However they are worded, all statements below give machine-learned estimates of the named method's results, not calculations or measurements. Some random noise has been added.

The surrogate HSE06 number for the pair binding energy (neutral defects, positive means attraction) of As replacing Mg complexed with a F interstitial in MgO (magnesium oxide) is 5.3 eV.
Note that the surrogate r2SCAN+rVV10 separation energy per unit area (after relaxation, impurity kept on the side that minimizes the energy) for thallium(0001) in contact with TaN-terminated ε-TaN-structured tantalum nitride (11-21) across an interface containing S at an areal density of 2.9 nm^-2 (remark: this method has passed no lab check, and failed one on pairs that react) is about 1.0 J m⁻².
The surrogate r²SCAN data give the energy of segregation (dopant at the optimal interface site minus dopant in the semiconductor) for the Cu interstitial at the silicon(100) face beneath a layer of vanadium digermanide (remark: an idealized interface) as -1.6 eV.
For the Fe interstitial at the interface that silicon(100) forms with tantalum trialuminide (remark: an idealized interface), the surrogate r²SCAN energy of segregation (dopant at the optimal interface site minus dopant in the semiconductor) is about -1.97 eV.
For the segregation energy of an interface between Y3Si5 and germanium(100) containing a single Zr interstitial (remark: an idealized interface), surrogate r²SCAN yields -1.31 eV.
The interface segregation energy (lowest-energy interface site minus semiconductor bulk site) that surrogate r²SCAN assigns to one Fe atom in an interstitial position where Hf3Rh5 meets germanium(100) (remark: an idealized interface) is about -2.2 eV.
